Estimated by a model fitted to DFT

Crystal & Theory & Remark & Work of separation W$_{sep}$ [J/m²] \\
\hline
CaS (100) (Fm$\bar{3}$m)/KO (010) (Cmce) & ML-r²SCAN+rVV10 & - & 0.4 \\
RuAl(110) on TiC(110) (rock salt structure) & ML-r²SCAN+rVV10 & this method has passed no lab check, and failed one on pairs that react & 4.6 \\
Ta$_{5}$B$_{6}$ (010) (Cmmm)/NiSb$_{2}$ (010) (Pnnm) & ML-r²SCAN+rVV10 & - & 1.9 \\
TiAl (101) (P4/mmm)/BaO$_{2}$ (110) (I4/mmm) & ML-r²SCAN+rVV10 & this method failed a lab check: work of separation & 3.2 \\
Au (110) (Fm$\bar{3}$m)/MgAu (111) (Pm$\bar{3}$m) & ML-r²SCAN+rVV10 & - & 2.8 \\
Ta$_{3}$B$_{2}$ (100) (P4/mbm)/AgInSe$_{2}$ (101) (I$\bar{4}$2d) & ML-r²SCAN+rVV10 & this method failed a lab check: work of separation & 2.5 \\
Pd(111) on V-ended V2AlC(0001) (211 MAX structure) & ML-r²SCAN+rVV10 & this method has passed no lab check, and failed one on pairs that react & 5.4 \\
Zn(0001) on Y2O3(110) (bixbyite structure) & ML-r²SCAN+rVV10 & this method failed a lab check: a work of adhesion's change between two substrates & 1.1 \\
Mo$_{2}$N (001) (I4$_{1}$/amd)/MgSe (100) (Fm$\bar{3}$m) & ML-r²SCAN+rVV10 & this method failed a lab check: work of separation & 1.2 \\
NbO (100) (Pm$\bar{3}$m)/AlSb (100) (F$\bar{4}$3m) & ML-r²SCAN+rVV10 & this method failed a lab check: work of separation & 2.6 \\
TaO$_{2}$ (100) (P4$_{2}$/mnm)/AlTaO$_{4}$ (010) (Pbcn) & ML-r²SCAN+rVV10 & this method failed a lab check: work of separation & 1.7 \\
Cu (111) deposited on NbN (110) (rock salt type) & ML-r²SCAN+rVV10 & this method has passed no lab check, and failed one on pairs that react & 2.9 \\